Surrogate-model predictions

1. Al2O3, Mn interstitial [+1], θ-phase: ML-r2SCAN long-range migration barrier 0.38 eV